Learned estimates of DFT results for real and hypothetical materials (not first-principles results).

ML-r²SCAN predicts that a MoSc/HfSiO4 gate stack (remark: a learned potential made the glass) has an unrelaxed Wad of 3.0 J/m².
ML-r2SCAN+rVV10 predicts that the monoclinic ZnSiO3 (110)/cubic Pd3Sn (110) interface, coincidence cell 3 (remark: this method failed a lab check) has a separation work of 1.3 J/m².
ML-HSE gives magnesium metasilicate (MgSiO3) [Pmma, orthorhombic] a static relative permittivity of 6.5.
ML-r2SCAN+U gives MnNaVF6 [C2] (remark: without LO-TO splitting) an ω_max(Γ) of 551 cm^-1.
ML-r²SCAN predicts that crystalline HfMoN2 on amorphous Al2O3 with 4.5 O/nm² between them (remark: a learned potential made the glass) has an unrelaxed Wad of 4.2 J/m².
ML-r2SCAN+rVV10 with HSE06 band edges gives P63/m Nb3Te4(10-10) on P63/m Si3N4(10-10) (remark: this method failed a lab check) an n-type barrier height of 3.6 eV.
an ML model of the study of adsorption in HSE06+D4 (starting from r2SCAN's structures) predicts that the (121) surface of CrAu4 [I4/m] has a ΔE_ads(CO) at the HSE06-D4 level of -0.8 eV.
ML-r2SCAN+U and HSE06 gives AlGa2F9 [C2/m] a static relative permittivity of 5.5.
ML-r²SCAN gives Ru2P on AlN(0001) a specific interface energy γi of 2.2 J/m².
ML-r2SCAN+rVV10 predicts that HfLaSbO6 [P2/c, monoclinic] has a CBM effective mass of 0.7 m_0.
ML-HSE gives a-(La2O3)0.484(SiO2)0.438(Sc2O3)0.047(Y2O3)0.031 (remark: a learned potential made the glass) an estimated Eg including tail states of 5.3 eV.
ML-r²SCAN predicts that a dilute Ge impurity in scandium (Sc) [P6/mmm, hexagonal] has a heat of solution with respect to the pure elemental solute of -1.6 eV.
ML-RPBE predicts that TiMgSc2C(100) [P4/mmm, tetragonal] has an E_ads(H) from RPBE of -0.9 eV.
ML-r2SCAN with HSE06's shift gives a-(Al2O3)0.449(SiO2)0.362(ZrO2)0.188 (remark: a learned potential made the glass; this method failed a lab check) an estimated Tauc optical gap of 5.7 eV.
ML-r2SCAN+rVV10 with HSE06 band edges gives V_Mg in ordered Mg0.5Zn0.5S [Pna21, orthorhombic] (at the allowed chemical potentials that minimize its formation energy) (remark: further charges may be stable) a formation energy ΔEf with the Fermi level at the center of the bandgap of 1.6 eV.
ML-r²SCAN gives a-(SiO2)0.71(Al2O3)0.2(Sc2O3)0.09 (remark: a learned potential made the glass) a formation energy per atom (ΔEf) of -3.1 eV atom⁻¹.
ML-r2SCAN+rVV10 predicts that Fm-3m Ag(110) on Pa-3 MgSe2(110) (remark: this method failed a lab check) has a separation work of 1.2 J/m².
ML-r2SCAN+rVV10 predicts that Pt (001) bonded to Ta-terminated Ta2N (10−11) (remark: this method failed a lab check) has an ideal work of separation (W_sep) of 6.0 J/m².
ML-r²SCAN predicts that RuNiCu4Hf2 [P4/mmm, tetragonal] has an unscreened plasma frequency of 3.7 eV.
ML-HSE predicts that GaInSc2Se6 [Cm, monoclinic] has an electronic contribution to the dielectric constant of 7.2.
ML-r²SCAN gives Al12CuTb4 [Im-3m, cubic] a B0 of 86 GPa.
ML-r²SCAN predicts that a MoTa/HfO2 gate stack, interfacial oxygen 2 nm⁻² (remark: a learned potential made the glass; this method failed a lab check) has an effective work function of 3.9 eV.
an ML model of the study of adsorption in HSE06 (starting from r2SCAN's structures) predicts that In2Ag6Sr(101) [P4/mmm, tetragonal] has an E_ads of CO (HSE06) of -0.5 eV.
ML-r²SCAN predicts that Sn3(PO4)2 [P21/c] has an enthalpy of formation of -2.0 eV atom⁻¹.